* melt-quenched amorphous (La$_2$O$_3$)$_{0.282}$(SiO$_2$)$_{0.449}$(MgO)$_{0.269}$: an ML model of a learned potential volumetric mass density 4.61 g/cm3